At the ML-DD-RSH-CAM level, a nitrogen-on-sulfur substitution (NS) in monoclinic Ag2MgSiSe3S in Cm, no. 8 (remark: further charges may be stable) shows a charge-state transition level (0/-1) referenced to the VBM of 0.5 eV.

At the ML-hybrid DFT (HSE06) level, a nitrogen-on-oxygen substitution (NO) in orthorhombic magnesium indium oxide in Imma, no. 74 (remark: further charges may be stable) shows a charge-state transition level (0/-1) referenced to the VBM of 2.0 eV.

At the ML-r2SCAN with HSE06 band edges level, an antimony-on-germanium substitution (SbGe) in rhombohedral Al6Ge5 in R-3c, no. 167 (remark: further charges may be stable) shows a charge-state transition level (0/-1) referenced to the VBM of 0.9 eV.

According to ML-r2SCAN with HSE06 band edges, Li on Zn's site in CdZnGe2P4 in C2/m (remark: further charges may be stable) has a charge-state transition level (0/-1) referenced to the VBM of 0.0 eV.

According to ML-r2SCAN with HSE06 band edges, a silicon-on-zinc substitution (SiZn) in trigonal Ba2Zn2O2TeS in P3m1, no. 156 (remark: further charges may be stable) has a charge-state transition level (0/-1) referenced to the VBM of 2.1 eV.

At the ML-r2SCAN with HSE06 band edges level, a niobium-on-hafnium substitution (NbHf) in orthorhombic RbHfF5 in Cmce, no. 64 (remark: further charges may be stable) shows a charge-state transition level (0/-1) referenced to the VBM of 7.2 eV.

According to ML-DD-RSH-CAM, a chromium-on-indium substitution (CrIn) in tetragonal AgInGeTe4 in I-4, no. 82 (remark: further charges may be stable) has a charge-state transition level (0/-1) referenced to the VBM of 0.5 eV.

According to ML-r2SCAN with HSE06 band edges, a carbon-on-phosphorus substitution (CP) in monoclinic CdSiAsP in Cc, no. 9 (remark: further charges may be stable) has a charge-state transition level (0/-1) referenced to the VBM of 0.0 eV.